Learned estimates of DFT results for possibly hypothetical materials.

We ran ML-hybrid DFT (HSE06) on monoclinic Al3O4(OH)2 in C2/m and found that its estimated electronic band gap is 6.39 eV.
When triclinic Na2CsLuI6 in P-1 is calculated with ML-hybrid DFT (HSE06), the estimated electronic band gap is 4.50 eV.
When Ba24Bi15PaO64 in R3m is calculated with ML-hybrid DFT (HSE06), the estimated electronic band gap is 2.71 eV.
When orthorhombic In3PTe2Se in Pmn2_1 is calculated with ML-hybrid DFT (HSE06), the estimated electronic band gap is 0.96 eV.
We ran ML-hybrid DFT (HSE06) on monoclinic C7H4Sr3O5As in P2_1/c and found that its estimated electronic band gap is 3.80 eV.
We ran ML-hybrid DFT (HSE06) on orthorhombic Ca4Zr10BN17 in Pnma and found that its estimated electronic band gap is 1.36 eV.
When hexagonal CsAsCl6 in P6_3/mmc is calculated with ML-DD-RSH-CAM with spin-orbit coupling, the estimated electronic band gap is 4.34 eV.
We ran ML-hybrid DFT (HSE06) on monoclinic Ba3TaAs3O in C2 and found that its estimated electronic band gap is 1.67 eV.
When orthorhombic ordered Sn0.9375Ge0.0625O2 in Fmmm is calculated with ML-GW (G0W0@r2SCAN), the estimated electronic band gap is 3.27 eV.
We ran ML-hybrid DFT (HSE06) on orthorhombic BaSiS3 in Pnma and found that its estimated electronic band gap is 3.54 eV.
We ran ML-hybrid DFT (HSE06) on triclinic Al13O15 in P-1 and found that its estimated electronic band gap is 0.51 eV.
We ran ML-hybrid DFT (HSE06) on orthorhombic Zn2AuSbO6 in Pmna and found that its estimated electronic band gap is 2.98 eV.
We ran ML-hybrid DFT (HSE06) on ScAgSb2O5 in C2/c and found that its estimated electronic band gap is 2.77 eV.
We ran ML-GW (G0W0@r2SCAN) on orthorhombic SrYAgSe2S in Cmcm and found that its estimated electronic band gap is 2.67 eV.
When Mg3HgBr8 in R-3m is calculated with ML-hybrid DFT (HSE06), the estimated electronic band gap is 2.98 eV.
When rhombohedral SrCd(CO3)2 in R-3 is calculated with ML-GW (G0W0@r2SCAN), the estimated electronic band gap is 6.82 eV.
We ran ML-PBE0 on Be16BrTi7O32 in P2/m and found that its estimated electronic band gap is 2.36 eV.
We ran ML-DD-r2SCANH on orthorhombic Na2PbI4 in Cmmm and found that its estimated electronic band gap is 4.08 eV.
When Ca3Zr8BiO12 in Amm2 is calculated with ML-hybrid DFT (HSE06), the estimated electronic band gap is 0.00 eV.
When tetragonal TlPu2F7 in I-42m is calculated with ML-hybrid DFT (HSE06), the estimated electronic band gap is 3.36 eV.
When trigonal Na2P2AuO6F5 in P3m1 is calculated with ML-DD-RSH-CAM with spin-orbit coupling, the estimated electronic band gap is 6.33 eV.
We ran ML-hybrid DFT (HSE06) on tetragonal HfZrTeO3 in P4/mmm and found that its estimated electronic band gap is 1.00 eV.
When NaCuMnSe2 in P3m1 is calculated with ML-DD-RSH-CAM with spin-orbit coupling, the estimated electronic band gap is 2.35 eV.
We ran ML-hybrid DFT (HSE06) on orthorhombic BaCoO2 in Cmmm and found that its estimated electronic band gap is 2.57 eV.